Properties predicted by machine learning (not calculations)

F-43m ScPtSb(110) on F-43m AlP(110) by ML-r2SCAN+rVV10 (remark: this method failed a lab check) → work of separation 1.3 J/m²
Cs6TeS2Cl18 in Fm-3m, #225 by ML-r2SCAN and r2SCAN+rVV10 → static dielectric constant 6.2
HfO2 in Pmn21, #31, O-on-Hf antisite defect (O_Hf) by ML-r2SCAN with HSE06 band edges (remark: further charges may be stable) → transition level above valence band (0/-1) 2.0 eV
hexagonal C(0001)/hexagonal Hf(0001) junction, fit 3 by ML-r2SCAN+rVV10 (remark: this method failed a lab check) → work of separation 1.6 J/m²